Estimated by a model fitted to DFT

When the In_Hf-Na_i pair in monoclinic HfO2 is calculated with surrogate HSE06, the binding energy for E_F pinned at mid-gap is 0.51 eV.